Surrogate-model predictions

Formula  Functional  Remark  Work of separation [J/m²]
YH$_2$(110) (Fm-3m)/Cu$_2$WS$_4$(001) (I-42m) junction  ML-estimated r2SCAN+rVV10  this method failed a lab check: work of separation  1.12
TiSi$_2$(001) (Fddd)/MnPt(101) (P4/mmm) junction  ML-estimated r2SCAN+rVV10  -  3.61
Ir(111) (Fm-3m)/RuB$_2$(100) (Pmmn) junction  ML-estimated r2SCAN+rVV10  -  4.71
Ru$_7$B$_3$(10-10) (P6$_3$mc)/GaF$_3$(10-14) (R-3c) junction  ML-estimated r2SCAN+rVV10  this method failed a lab check: work of separation  1.2
PdAs$_2$(111) (Pa-3)/Ta$_3$AlC$_2$(0001) (P6$_3$/mmc) junction  ML-estimated r2SCAN+rVV10  -  3.51
Na(110) (Im-3m)/BaS(100) (Fm-3m) junction  ML-estimated r2SCAN+rVV10  this method failed a lab check: work of separation  0.27
XeF$_4$(10-2) (P2$_1$/c)/CsPbCl$_3$(100) (Pm-3m) junction  ML-estimated r2SCAN+rVV10  -  0.55
Nb$_3$S$_4$(11-20) (P6$_3$/m)/LuN(100) (Fm-3m) junction  ML-estimated r2SCAN+rVV10  this method failed a lab check: work of separation  1.05
CuAl2-structured Ta$_2$B(101)/Pd(001) interface  ML-estimated r2SCAN+rVV10  this method has passed no lab check, and failed one on pairs that react  4.95
HfB$_2$(10-11) (P6/mmm)/GaSb(110) (F-43m) junction  ML-estimated r2SCAN+rVV10  this method failed a lab check: work of separation  1.64
Fm-3m LaSb(100) on I4/mmm In(110)  ML-estimated r2SCAN+rVV10  -  0.91
P63/mmc PtSb(10-10) on Pna21 ZnCl2(100)  ML-estimated r2SCAN+rVV10  this method failed a lab check: work of separation  0.39
P-6m2 LiPd(0001) on P63/mmc Zn(0001)  ML-estimated r2SCAN+rVV10  -  2.24
RuO$_2$(100) (P4$_2$/mnm)/AgI(110) (F-43m) junction  ML-estimated r2SCAN+rVV10  this method failed a lab check: work of separation  0.62
Ti$_2$AlC(0001) (P6$_3$/mmc)/SrSi$_6$N$_8$(010) (Imm2) junction  ML-estimated r2SCAN+rVV10  this method failed a lab check: work of separation  3.63
Au(111) (Fm-3m)/NiBr$_2$(0001) (R-3m) junction  ML-estimated r2SCAN+rVV10  this method failed a lab check: work of separation  0.46
SnF$_4$(001) (I4/mmm)/RbLuS$_2$(0001) (R-3m) junction  ML-estimated r2SCAN+rVV10  -  0.41
rutile-structured MgF$_2$(101)/Cu(001) interface  ML-estimated r2SCAN+rVV10  this method failed a lab check: a work of adhesion's change between two substrates  0.49
Pm-3m LaZn(100) on P63/mmc Ti2AlN(0001)  ML-estimated r2SCAN+rVV10  -  3.46
CuS$_2$(100) (Pa-3)/PrOBr(001) (P4/nmm) junction  ML-estimated r2SCAN+rVV10  this method failed a lab check: work of separation  0.49
Pt(100) (Fm-3m)/Cu$_2$HgSiTe$_4$(001) (I-42m) junction  ML-estimated r2SCAN+rVV10  this method failed a lab check: work of separation  2.44
P-3m1 HfTe2(0001) on Pnnm NiSb2(010)  ML-estimated r2SCAN+rVV10  -  0.35
Mg$_2$NF(001) (I4$_1$/amd)/LaCuO$_2$(01-12) (R-3m) junction  ML-estimated r2SCAN+rVV10  -  0.96
Ta$_2$Si(101) (I4/mcm)/LiRhO$_2$(10-14) (R-3m) junction  ML-estimated r2SCAN+rVV10  this method failed a lab check: work of separation  3.48
Li(100) (Im-3m)/RbHoO$_2$(10-11) (R-3m) junction  ML-estimated r2SCAN+rVV10  this method failed a lab check: work of separation  0.86
Nb$_2$AlC(10-10) (P6$_3$/mmc)/ScPtSb(110) (F-43m) junction  ML-estimated r2SCAN+rVV10  this method failed a lab check: work of separation  1.89
andalusite-structured Al$_2$SiO$_5$(001)/Y(0001) interface  ML-estimated r2SCAN+rVV10  this method failed a lab check: a work of adhesion's change between two substrates  2.2
Co(110) (Fm-3m)/ZnSnF$_6$(01-12) (R-3) junction  ML-estimated r2SCAN+rVV10  this method failed a lab check: work of separation  0.63
ThNi$_2$(10-10) (P6/mmm)/Sb$_2$S$_3$(101) (Pnma) junction  ML-estimated r2SCAN+rVV10  this method failed a lab check: work of separation  2.58
GdInO$_3$(10-10) (P6$_3$cm)/YCuS$_2$(100) (Pnma) junction  ML-estimated r2SCAN+rVV10  -  1.03
CuAu$_3$(100) (Pm-3m)/AgGaS$_2$(101) (I-42d) junction  ML-estimated r2SCAN+rVV10  this method failed a lab check: work of separation  1.51
NiSi(001) (Pnma)/Si(100) (Fd-3m) junction  ML-estimated r2SCAN+rVV10  this method failed a lab check: work of separation  2.34